Estimates, from a fitted model

ML-estimated bulk modulus [GPa]:
Fe2.892In0.1O4: 182
Rb6Sn2S7: 18.0
F6FeIn: 19.0
Zn2.91Co0.09Sb2: 56
Pd2Cr3Li: 118
Sr2Al: 23.3
YIn3B: 77
Sn4As2I3: 28.9